Learned estimates of DFT results for materials that may not exist:

When 61.1SiO2·27.1Al2O3·11.8B2O3 glass is calculated with ML-r²SCAN+rVV10 (remark: a learned potential made the glass), the elastic modulus (E) is 74 GPa. We ran ML-r²SCAN+rVV10 on amorphous W56Bi30Fe14 oxide (remark: a learned potential made the glass) and found that its elastic modulus (E) is 40.9 GPa.